Approximate values from a learned model for possibly hypothetical materials:

Au$_{10}$SrY (#47) by ML-r2SCAN => absorptive part of the interband relative permittivity at 1.25 eV 14.0
Au$_{2}$Co$_{4}$In$_{2}$Sb$_{7}$Te$_{4}$ (#6) by ML-r2SCAN => absorptive part of the interband relative permittivity at 1.25 eV 23.5
Ca$_{3}$In$_{7}$Ni$_{4}$ (#12) by ML-r2SCAN => absorptive part of the interband relative permittivity at 1.25 eV 31.3
SrNi2GeP (I4mm) by ML-r2SCAN => absorptive part of the interband relative permittivity at 1.25 eV 13.0
BNi$_{4}$Th (#119) by ML-r2SCAN => absorptive part of the interband relative permittivity at 1.25 eV 36.8
Sr10Ca8Mg3Ti (Pbam) by ML-r2SCAN => absorptive part of the interband relative permittivity at 1.25 eV 17.2
B$_{2}$C$_{2}$Th (#127) by ML-r2SCAN => absorptive part of the interband relative permittivity at 1.25 eV 6.0
Pt$_{2}$ZnZr (#194) by ML-r2SCAN => absorptive part of the interband relative permittivity at 1.25 eV 18.7